Estimates for ideal, clean interfaces

LaCu$_{2}$(10$\bar{1}$1) with a VRh$_{3}$(110) overlayer by estimated r2SCAN+rVV10 -> separation work 3.6 J/m2